Rb3NaPu2O9 (P-3m1, no. 164) / ML-r2SCAN shifted to the HSE06 gap / real part of the refractive index for E ∥ c at 589 nm: 2.3
VAg2 (P6422, no. 181) / ML-r2SCAN / bulk modulus B: 105 GPa
ordered W0.5Mo0.5NS (P-6m2, no. 187), point defect F_S / ML-r2SCAN+rVV10 with HSE06 band edges (remark: further charges may be stable) / trap depth Ec − Et (0/-1): 0.0 eV
La2Pd6BSb (Fmmm, no. 69) / ML-r2SCAN / solar absorptance of an opaque sample: 46 %
Li4Mo3S5 (P-1) / ML-r2SCAN shifted to the HSE06 gap / optical anisotropy Δn in the long-wavelength limit: 0.23
Cs2KAlF6 (Fm-3m, no. 225) / ML-r2SCAN+U shifted to the HSE06 gap / linear absorption coefficient (direct transitions, 589 nm): 0 per μm
RbTlFeF6 (P312, no. 149) / ML-r2SCAN / valence-band hole effective mass within the ab plane: 22 m_0
Bi2Si3O9 (P63/m, no. 176), point defect P_Si, Δμ at the growth limit of lowest defect ΔHf / ML-r2SCAN with HSE06 band edges (remark: further charges may be stable) / defect formation energy at the valence band maximum (q = +1): -2.1 eV